| crystal | symmetry | system | functional | energy required to interchange two atoms on nearby lattice sites [eV] |
|---|---|---|---|---|
| tetragonal ordered InSb0.5P0.5 | I-42d | pair of P_Sb and Sb_P antisite defects, charge: 0 | ML-r2SCAN+rVV10 | 0.0 |
| orthorhombic manganese monogermanide (MnGe) | Pnma | pair of Ge_Mn and Mn_Ge antisite defects, charge: 0 | ML-r²SCAN | 2.4 |
| orthorhombic Na3FeN2 | Ibam | pair of Fe_Na and Na_Fe antisite defects, charge: 0 | ML-r²SCAN | 2.1 |
| monoclinic MgMo6Te6 | C2/m | pair of Te_Mo and Mo_Te antisite defects, charge: 0 | ML-r²SCAN | 4.9 |